Machine-learning estimates for possibly hypothetical materials:

monoclinic IrSiGa3 [Pc, no. 7]
functional: ML-DFT-r2SCAN
bulk modulus: 120 GPa

RbDyO3 [Cc]
functional: ML-DFT-r2SCAN
bulk modulus: 72 GPa

Cu4ZrO4 [R-3m]
functional: ML-DFT-r2SCAN
bulk modulus: 121 GPa

rhombohedral Sr6La3Cu2Si2HgC [R-3m, no. 166]
functional: ML-r2SCAN+rVV10
bulk modulus: 37 GPa

LiBa3Sr2N3 [Cccm]
functional: ML-DFT-r2SCAN
bulk modulus: 25 GPa

monoclinic TiMg3 [C2/m, no. 12]
functional: ML-DFT-r2SCAN
bulk modulus: 51 GPa

orthorhombic Pt27Cu5 [Cmmm, no. 65]
functional: ML-DFT-r2SCAN
bulk modulus: 257 GPa

cubic Ti3Tl8Ni21O32 [Fm-3m, no. 225]
functional: ML-r2SCAN+U
bulk modulus: 133 GPa

K2Sn(SeO4)2 [R-3m]
functional: ML-DFT-r2SCAN
bulk modulus: 47 GPa

orthorhombic BaCaAgAu [Amm2, no. 38]
functional: ML-DFT-r2SCAN
bulk modulus: 34 GPa

orthorhombic In6Ga6Sb2S17 [Iba2, no. 45]
functional: ML-r2SCAN+rVV10
bulk modulus: 36 GPa

orthorhombic Ba3InO [Pnma, no. 62]
functional: ML-r2SCAN+rVV10
bulk modulus: 32 GPa